Estimated by a model fitted to DFT

crystal; symmetry; system; theory; remark; result
c-silicon; -; substitutional arsenic impurity complexed with a sodium interstitial defect (As_Si–Naᵢ); ML-estimated HSE06; shallow levels aren't counted; transition level above valence band (+2/0) 0.87 eV
wurtzite ZnO; P63mc; interstitial Cr next to interstitial N; ML-predicted HSE06; shallow levels aren't counted; transition level above valence band (+2/+1) 1.25 eV
wurtzite gallium nitride; P6₃mc, hexagonal; vacant gallium site complexed with a vacant gallium site (Va_Ga–Va_Ga); ML-HSE06; shallow levels aren't counted; transition level above valence band (0/-1) 1.6 eV
ordered Hf₀.₅Zr₀.₅O₂; Pc, monoclinic; gallium-on-zirconium substitution complexed with a scandium-on-hafnium substitution (Ga_Zr–Sc_Hf), an ordered alloy; ML-predicted HSE06; shallow levels aren't counted; transition level above valence band (0/-2) 1.23 eV
HfO2; Pca21; Lu on Hf's site next to Sc on Hf's site; ML-HSE06; shallow levels aren't counted; transition level above valence band (0/-2) 1.13 eV
CaF2; Fm-3m; B on Ca's site next to Sn on Ca's site; ML-estimated HSE06; shallow levels aren't counted; transition level above valence band (-1/-2) 8.52 eV
α-beryllium oxide; -; zirconium-on-beryllium substitution complexed with a vacant oxygen site (Zr_Be–Va_O); ML-predicted HSE06; shallow levels aren't counted; transition level above valence band (0/-1) 6.93 eV
antiferrodistortive strontium titanate; -; fluorine-on-oxygen substitution complexed with a cobalt interstitial defect (F_O–Coᵢ); ML-estimated HSE06; shallow levels aren't counted; transition level above valence band (+4/+3) 0.91 eV
IGZO; P2/m, monoclinic; germanium-on-indium substitution complexed with a lanthanum-on-gallium substitution (Ge_In–La_Ga), an ordered alloy; ML-predicted HSE06; shallow levels aren't counted; transition level above valence band (+2/+1) 0.15 eV
beta-gallium oxide; C2/m, monoclinic; rhenium-on-gallium substitution complexed with a carbon interstitial defect (Re_Ga–Cᵢ); ML-estimated HSE06; shallow levels aren't counted; transition level above valence band (+1/0) 3.4 eV
2H-MoS2; P63/mmc; Y on Mo's site next to Y on Mo's site; ML-HSE06; shallow levels aren't counted; transition level above valence band (-2/-3) 1.05 eV
alpha-quartz SiO2; P3221; Be on Si's site next to Zr on Si's site; ML-HSE06; shallow levels aren't counted; transition level above valence band (+1/0) 0.07 eV
alpha-alumina; R-3c, rhombohedral; carbon-on-aluminum substitution complexed with a potassium interstitial defect (C_Al–Kᵢ); ML-predicted HSE06; shallow levels aren't counted; transition level above valence band (0/-1) 5.6 eV
rutile GeO2; P42/mnm; W on Ge's site next to interstitial Co; surrogate HSE06; shallow levels aren't counted; transition level above valence band (+2/+1) 2.67 eV
4H-silicon carbide; -; titanium-on-carbon substitution complexed with a titanium-on-silicon substitution (Ti_C–Ti_Si); surrogate HSE06; shallow levels aren't counted; transition level above valence band (+2/+1) 0.55 eV
anatase TiO2; I41/amd; W on Ti's site next to interstitial Li; ML-HSE06; shallow levels aren't counted; transition level above valence band (+3/+2) 3.14 eV
baddeleyite (zirconia); -; fluorine-on-oxygen substitution complexed with a sulfur-on-oxygen substitution (F_O–S_O); ML-estimated HSE06; shallow levels aren't counted; transition level above valence band (+5/+3) 1.25 eV
α-SnO; P4/nmm; interstitial Na next to interstitial Sn; ML-estimated HSE06; shallow levels aren't counted; transition level above valence band (+3/+1) 0.3 eV
bixbyite indium oxide; -; molybdenum-on-indium substitution complexed with a phosphorus-on-oxygen substitution (Mo_In–P_O); ML-estimated HSE06; shallow levels aren't counted; transition level above valence band (+7/+5) 0.72 eV
HfSiO4; I41/amd; S on O's site next to interstitial Co; surrogate HSE06; shallow levels aren't counted; transition level above valence band (+2/+1) 3.06 eV
hexagonal lanthanum oxide; -; niobium-on-lanthanum substitution complexed with a carbon interstitial defect (Nb_La–Cᵢ); ML-predicted HSE06; shallow levels aren't counted; transition level above valence band (-2/-3) 5.14 eV
2H-tungsten disulfide; -; indium-on-tungsten substitution complexed with a magnesium-on-tungsten substitution (In_W–Mg_W); ML-estimated HSE06; shallow levels aren't counted; transition level above valence band (-1/-2) 0.59 eV
diamond (carbon); -; substitutional nitrogen impurity complexed with a potassium interstitial defect (N_C–Kᵢ); ML-predicted HSE06; shallow levels aren't counted; transition level above valence band (+1/0) 2.76 eV
wurtzite aluminum nitride; P6₃mc, hexagonal; molybdenum-on-aluminum substitution complexed with a nitrogen self-interstitial (Mo_Al–Nᵢ); ML-estimated HSE06; shallow levels aren't counted; transition level above valence band (+2/+1) 1.41 eV
zinc-blende InP; F-43m; Ga on P's site next to S on P's site; ML-estimated HSE06; shallow levels aren't counted; transition level above valence band (0/-1) 0.88 eV
beta-silicon nitride; -; phosphorus-on-nitrogen substitution complexed with an oxygen interstitial defect (P_N–Oᵢ); surrogate HSE06; shallow levels aren't counted; transition level above valence band (+3/+2) 0.5 eV
zinc-blende SiGe; F-43m; C on Ge's site next to interstitial F, an ordered alloy; ML-HSE06; shallow levels aren't counted; transition level above valence band (+1/-1) 0.53 eV
h-boron nitride; P6₃/mmc, hexagonal; tin-on-boron substitution complexed with a carbon interstitial defect (Sn_B–Cᵢ); estimated HSE06; shallow levels aren't counted; transition level above valence band (0/-1) 2.9 eV
cubic yttrium oxide; -; strontium-on-yttrium substitution complexed with a vacant yttrium site (Sr_Y–Va_Y); ML-HSE06; shallow levels aren't counted; transition level above valence band (-1/-4) 2.15 eV
zinc-blende ZnS; F-43m, cubic; vacant sulfur site complexed with a fluorine interstitial defect (Va_S–Fᵢ); estimated HSE06; shallow levels aren't counted; transition level above valence band (+1/-1) 2.06 eV